A fitted model's guesses for real and hypothetical materials (not first-principles results).

## KH₂TeCl₈ (space group P1̄)
ML-r²SCAN+rVV10 results
bulk modulus: 12.0 GPa

## Pm-3m CuAu3(110) on Fm-3m SrO(100)
ML-r²SCAN+rVV10 with HSE06 band edges results
remark: this method failed a lab check
n-type Schottky barrier height: 2.19 eV

## WIr/zinc selenide (001) interface
ML-DFT (r2SCAN) results
interface energy E_int: 1.79 J/m^2

## Gd2TaO5 (space group P21/c), O migration by the vacancy mechanism, charge: -2, path: the easiest
ML-r²SCAN+U on a learned potential's paths results
migration energy: 0.86 eV

## NiZn/germanium(110) interface
ML-r²SCAN with HSE06 band edges results
remark: this method failed a lab check
n-type Schottky barrier height: 0.50 eV

## Bi₂TeS₂(011̄2) surface (space group P3), from the bulk band edges
ML-hybrid DFT (HSE06) results
ionization potential: 5.43 eV

## NbPd₅Sn₂ (space group I4/mmm)
ML-DFT (r2SCAN) results
estimated E_gap: 0.00 eV

## AgAlBr₄ (space group P4̄2c)
ML-r²SCAN+rVV10 results
estimated E_gap: 3.57 eV

## GaRhCl (space group P4/mmm), chlorine–rhodium anti-site defect pair, charge: 0
ML-DFT (r2SCAN) results
antisite pair formation energy (nearby sites): 3.01 eV

## Ho₄Ga₃Ge (space group Pmm2)
ML-DFT (r2SCAN) results
Drude plasma frequency: 3.13 eV

## sodium tantalate–Ba₀.₅Sr₀.₅HfO₃ heterointerface grown on CaZrO₃(001)
an ML model of a dielectric-dependent hybrid+SOC results
remark: this method failed a lab check
VBM of the first layer relative to the second layer: 0.27 eV

## MnZnGaSe3 (space group Cm), temperature: 300
ML-r²SCAN+rVV10 results
mean κ_lat at 300 K with no phonon–isotope scattering (r2SCAN phonon BTE): 7.3 W m-1 K-1

## Pm-3m Ca3BiN(100) on I23 Bi12SiO20(100)
ML-r²SCAN+rVV10 results
remark: this method failed a lab check
work of separation: 1.67 J/m^2

## YMg₃Si₅Rh₉ (space group C2/m)
ML-DFT (r2SCAN) results
ρ(300 K): 26.5 μΩ-cm

## Ti₂₈Sn₁₂Ge₂C₂₁(001) surface (space group P1̄)
ML-RPBE results
DFT (RPBE) adsorption energy for H*: -0.04 eV

## CaZr₀.₅Ge₀.₅O₃–potassium niobate heterointerface grown on AgNbO₃(001)
an ML model of a dielectric-dependent hybrid+SOC results
remark: this method failed a lab check
VBM of the first layer relative to the second layer: -0.43 eV